Surrogate-model predictions

{"formula": "zinc-blende SiGe", "sg": "F-43m", "case": "La on Ge's site next to P on Ge's site, an ordered alloy", "xc": "ML-HSE06", "remark": "shallow levels aren't counted", "(+/0) CTL above the VBM [eV]": 0.29}
{"formula": "GaSb (gallium antimonide)", "case": "H_i–In_Ga complex", "xc": "surrogate HSE06", "remark": "shallow levels aren't counted", "(+/-) CTL above the VBM [eV]": 0.48}
{"formula": "rutile germanium dioxide", "case": "Ni_i–La_Ge complex", "xc": "surrogate HSE06", "remark": "shallow levels aren't counted", "(0/-) CTL above the VBM [eV]": 3.39}
{"formula": "β-Ga2O3", "sg": "C2/m", "case": "Mg on Ga's site next to interstitial F", "xc": "surrogate HSE06", "remark": "shallow levels aren't counted", "(-/2-) CTL above the VBM [eV]": 1.87}
{"formula": "tetragonal rutile tin dioxide", "case": "Sn_i–Sr_Sn complex", "xc": "estimated HSE06", "remark": "shallow levels aren't counted", "(3+/2+) CTL above the VBM [eV]": 0.31}
{"formula": "AlN (aluminum nitride)", "case": "Mg_Al–K_Al complex", "xc": "ML-estimated HSE06", "remark": "shallow levels aren't counted", "(-/2-) CTL above the VBM [eV]": 2.15}
{"formula": "baddeleyite-type hafnium oxide", "case": "O_i–Li_i complex", "xc": "ML-HSE06", "remark": "shallow levels aren't counted", "(+/-) CTL above the VBM [eV]": 2.12}
{"formula": "4H-silicon carbide", "sg": "#186", "case": "N_i–Pd_Si complex", "xc": "ML-predicted HSE06", "remark": "shallow levels aren't counted", "(-/2-) CTL above the VBM [eV]": 2.57}
{"formula": "ZnTe (zinc telluride)", "case": "V_Te–Si_Zn complex", "xc": "surrogate HSE06", "remark": "shallow levels aren't counted", "(0/-) CTL above the VBM [eV]": 2.11}
{"formula": "rhombohedral LaAlO3", "sg": "R-3c", "case": "Ca on Al's site next to interstitial C", "xc": "ML-predicted HSE06", "remark": "shallow levels aren't counted", "(-/2-) CTL above the VBM [eV]": 4.05}
{"formula": "rutile titanium dioxide", "case": "Ga_Ti–B_Ti complex", "xc": "surrogate HSE06", "remark": "shallow levels aren't counted", "(0/2-) CTL above the VBM [eV]": 0.7}
{"formula": "tetragonal strontium titanate", "case": "Co_i–Te_O complex", "xc": "ML-HSE06", "remark": "shallow levels aren't counted", "(2+/+) CTL above the VBM [eV]": 2.14}
{"formula": "HfZrO4", "sg": "Pc", "case": "B on Hf's site next to Na on Zr's site, an ordered alloy", "xc": "estimated HSE06", "remark": "shallow levels aren't counted", "(2-/4-) CTL above the VBM [eV]": 2.07}
{"formula": "monoclinic zirconia", "case": "V_O–K_Zr complex", "xc": "ML-predicted HSE06", "remark": "shallow levels aren't counted", "(2+/+) CTL above the VBM [eV]": 0.63}
{"formula": "2H-tungsten diselenide", "case": "Te_Se–Re_W complex", "xc": "ML-estimated HSE06", "remark": "shallow levels aren't counted", "(+/0) CTL above the VBM [eV]": 1.07}
{"formula": "hafnon (hafnium silicate)", "case": "Zn_Si–Ag_Hf complex", "xc": "ML-estimated HSE06", "remark": "shallow levels aren't counted", "(0/-) CTL above the VBM [eV]": 0.83}
{"formula": "sapphire (alumina)", "case": "F_i–Nb_Al complex", "xc": "estimated HSE06", "remark": "shallow levels aren't counted", "(2+/+) CTL above the VBM [eV]": 0.63}
{"formula": "GaP (gallium phosphide)", "case": "V_Ga–V_Ga complex", "xc": "ML-predicted HSE06", "remark": "shallow levels aren't counted", "(-/2-) CTL above the VBM [eV]": 0.88}
{"formula": "hexagonal lanthanum oxide", "sg": "#164", "case": "Hf_La–C_O complex", "xc": "ML-HSE06", "remark": "shallow levels aren't counted", "(7+/5+) CTL above the VBM [eV]": 2.31}
{"formula": "h-boron nitride", "sg": "#194", "case": "Sr_B–N_B complex", "xc": "ML-HSE06", "remark": "shallow levels aren't counted", "(0/-) CTL above the VBM [eV]": 3.22}
{"formula": "GaN (gallium nitride)", "case": "V_Ga–Se_N complex", "xc": "ML-HSE06", "remark": "shallow levels aren't counted", "(-/2-) CTL above the VBM [eV]": 1.99}
{"formula": "ZB GaAs", "case": "Br on the As site next to a Ga-on-As antisite", "xc": "ML-estimated HSE06", "remark": "shallow levels aren't counted", "(2+/+) CTL above the VBM [eV]": 0.01}
{"formula": "zinc-blende CdTe", "sg": "F-43m", "case": "Br on Te's site next to Cl on Te's site", "xc": "ML-estimated HSE06", "remark": "shallow levels aren't counted", "(2+/0) CTL above the VBM [eV]": 1.41}
{"formula": "Si2N2O (disilicon dinitride oxide)", "sg": "#36", "case": "O_N–Cl_N complex", "xc": "ML-HSE06", "remark": "shallow levels aren't counted", "(-/3-) CTL above the VBM [eV]": 6.15}
{"formula": "wurtzite ZnO", "sg": "P63mc", "case": "C on O's site next to Sn on Zn's site", "xc": "ML-estimated HSE06", "remark": "shallow levels aren't counted", "(+/0) CTL above the VBM [eV]": 2.33}
{"formula": "cubic calcium fluoride", "case": "Li_i–Zr_Ca complex", "xc": "ML-predicted HSE06", "remark": "shallow levels aren't counted", "(+/0) CTL above the VBM [eV]": 8.64}
{"formula": "zinc-blende ZnS", "sg": "F-43m", "case": "Zr on Zn's site next to interstitial Na", "xc": "ML-estimated HSE06", "remark": "shallow levels aren't counted", "(3+/+) CTL above the VBM [eV]": 1.76}
{"formula": "bixbyite indium oxide", "case": "S_O–Ag_In complex", "xc": "estimated HSE06", "remark": "shallow levels aren't counted", "(5+/4+) CTL above the VBM [eV]": 0.65}
{"formula": "quartz (silica)", "sg": "#154", "case": "Si_O–As_Si complex", "xc": "ML-predicted HSE06", "remark": "shallow levels aren't counted", "(+/0) CTL above the VBM [eV]": 3.67}
{"formula": "InGaZnO4 (IGZO)", "sg": "#10", "case": "Mg_In–La_In complex, ordered alloy phase", "xc": "ML-HSE06", "remark": "shallow levels aren't counted", "(0/-) CTL above the VBM [eV]": 0.65}
{"formula": "zircon-type ZrSiO4", "case": "V_Zr–Be_Si complex", "xc": "ML-estimated HSE06", "remark": "shallow levels aren't counted", "(+/0) CTL above the VBM [eV]": 0.89}
{"formula": "Si (silicon)", "case": "Cu_i–Cu_i complex", "xc": "ML-estimated HSE06", "remark": "shallow levels aren't counted", "(+/0) CTL above the VBM [eV]": 0.67}